Rough figures, taken from calculations and perturbed at random

β-Ga2O3 [C2/m, #12], vacancy-Ti pair (V_O–Ti_Ga) | approximate HSE06 | pair binding energy (Ti_Ga[0] + V_O[0] -> (Ti_Ga–V_O)[0], isolated defects minus complex): -0.26 eV